Surrogate-model predictions

Ti2O3(0001)/GeSe(100) interface
functional: estimated r²SCAN+rVV10
remark: this method failed a lab check: work of separation
work of separation: 1.27 J/m2

WSi2(101)/Nb(111) interface
functional: estimated r²SCAN+rVV10
work of separation: 4.77 J/m2